At the ML-r2SCAN shifted to the HSE06 gap level, Lu2BP3O12 (P6_3/m) shows a limiting efficiency of a 0.5-micrometre-thick solar cell based on the direct absorption spectrum of 0 %.